Estimated by a model fitted to DFT

We ran surrogate HSE06 on a vacancy on the hafnium site beside substitutional indium on the hafnium sublattice in polar orthorhombic HfO2 and found that its binding energy with pair and constituents neutral is 0.81 eV.